# Surrogate-model predictions for real and hypothetical materials

Calculations on SrB₄S₇ in Pmn2₁ with ML-r²SCAN shifted to the HSE06 gap yield a refractive index at 589 nm (along c) of 2.50.
With ML-r²SCAN shifted to the HSE06 gap + spin-orbit coupling, we obtain for Pb₈Dy₆OI₃₂ in R-3 a refractive index at 589 nm (along c) of 2.54.
Calculations on Tl₄La₃PuS₈ in R-3m with ML-r²SCAN+rVV10 shifted to the HSE06 gap yield a refractive index at 589 nm (along c) of 2.51.
With ML-r²SCAN shifted to the HSE06 gap + spin-orbit coupling, we obtain for NbScO₄ in Cmcm a refractive index at 589 nm (along c) of 2.12.
Calculations on K₄Li₄Ca₂Zr₂TeSe₉ in C2/c with ML-r²SCAN+rVV10 shifted to the HSE06 gap yield a refractive index at 589 nm (along c) of 2.63.
With ML-r²SCAN+U shifted to the HSE06 gap, we obtain for MgCr₂O₄ in I4₁/a a refractive index at 589 nm (along c) of 2.04.
With ML-r²SCAN+U shifted to the HSE06 gap, we obtain for WFeF₆ in R-3 a refractive index at 589 nm (along c) of 1.65.
With ML-r²SCAN shifted to the HSE06 gap, we obtain for Y₆Ge₃Se₁₄ in P3 a refractive index at 589 nm (along c) of 3.27.
Calculations on Ca₃SnBr₈ in R-3m with ML-r²SCAN+rVV10 shifted to the HSE06 gap yield a refractive index at 589 nm (along c) of 1.94.
With ML-r²SCAN shifted to the HSE06 gap, we obtain for LiInP₄O₁₂ in C2/c a refractive index at 589 nm (along c) of 1.59.
Calculations on Cs₂ThF₆ in P-62m with ML-r²SCAN shifted to the HSE06 gap yield a refractive index at 589 nm (along c) of 1.54.
With ML-r²SCAN+rVV10 shifted to the HSE06 gap, we obtain for Rb₂AgYCl₆ in P2₁/c a refractive index at 589 nm (along c) of 1.74.
With ML-r²SCAN shifted to the HSE06 gap, we obtain for Ba₄Ru₃TaO₁₂ in R-3m a refractive index at 589 nm (along c) of 2.67.
Calculations on NiBiIO₆ in P4₂nm with ML-r²SCAN shifted to the HSE06 gap yield a refractive index at 589 nm (along c) of 2.37.
Calculations on KLiTl2InGaF12 in Cm with ML-r²SCAN shifted to the HSE06 gap yield a refractive index at 589 nm (along c) of 1.62.
With ML-r²SCAN shifted to the HSE06 gap, we obtain for Ca2BiTaO6 in Cmc21 a refractive index at 589 nm (along c) of 2.04.
With ML-r²SCAN+rVV10 shifted to the HSE06 gap, we obtain for Ba₄Te₂SO in Pc a refractive index at 589 nm (along c) of 2.38.
With ML-r²SCAN+U shifted to the HSE06 gap, we obtain for BaSrCoO₄ in P2₁/m a refractive index at 589 nm (along c) of 2.02.
With ML-r²SCAN+rVV10 shifted to the HSE06 gap, we obtain for RbTlH₂Br₄ in I422 a refractive index at 589 nm (along c) of 1.92.
Calculations on LiH₃O₂ in Ibam with ML-r²SCAN shifted to the HSE06 gap yield a refractive index at 589 nm (along c) of 1.46.
Calculations on Ca₂(BO₃)F in Pnma with ML-r²SCAN shifted to the HSE06 gap yield a refractive index at 589 nm (along c) of 1.63.
Calculations on Ba₂CuMoO₆ in I4/mmm with ML-r²SCAN shifted to the HSE06 gap yield a refractive index at 589 nm (along c) of 2.24.
With ML-r²SCAN+rVV10 shifted to the HSE06 gap, we obtain for C₂H₁₃NO₁₂S₂Pu in P-1 a refractive index at 589 nm (along c) of 1.64.
With ML-r²SCAN+rVV10 shifted to the HSE06 gap, we obtain for K₄MgH₆ in R-3c a refractive index at 589 nm (along c) of 1.70.
With ML-r²SCAN+U shifted to the HSE06 gap, we obtain for LaYCl₆ in P-6 a refractive index at 589 nm (along c) of 1.91.
Calculations on BaCoGe₂O₈ in P-3 with ML-r²SCAN+U shifted to the HSE06 gap yield a refractive index at 589 nm (along c) of 2.69.
With ML-r²SCAN shifted to the HSE06 gap, we obtain for YbGdH₄Pb₂Cl₄ in P-1 a refractive index at 589 nm (along c) of 2.35.
With ML-r²SCAN+rVV10 shifted to the HSE06 gap, we obtain for TlOCl in Pmmn a refractive index at 589 nm (along c) of 2.21.
With ML-r²SCAN shifted to the HSE06 gap + spin-orbit coupling, we obtain for Rb₆U₅O₁₅(AsO₄)₂ in P2₁/c a refractive index at 589 nm (along c) of 1.86.
With ML-r²SCAN shifted to the HSE06 gap, we obtain for Li₂MgTi₃O₈ in P6₃mc a refractive index at 589 nm (along c) of 2.03.
Calculations on Ca3Sc4O9 in R3 with ML-r²SCAN shifted to the HSE06 gap yield a refractive index at 589 nm (along c) of 1.96.
Calculations on NaLa₆FeI₁₂ in R-3 with ML-r²SCAN+rVV10 shifted to the HSE06 gap yield a refractive index at 589 nm (along c) of 2.43.